Values estimated by a neural network:

When an Y-for-Al substitution in CdAl2Te4 [I-4] is calculated with ML-DD-RSH-CAM (remark: further charges may be stable), the transition level above valence band (0/-1) is 2.50 eV.

We ran ML-r²SCAN+rVV10 with HSE06 band edges on a missing As atom in Os3As2S4 [P21/c] (remark: further charges may be stable) and found that its transition level above valence band (0/-1) is 0.72 eV.

When interstitial Cu in scandium tantalate [Pnc2] is calculated with ML-DD-RSH-CAM (remark: further charges may be stable), the transition level above valence band (0/-1) is 5.71 eV.

When a missing As atom in Mg3Ga6As8 [Pmm2] is calculated with ML-DFT-HSE06 (remark: further charges may be stable), the transition level above valence band (0/-1) is 0.81 eV.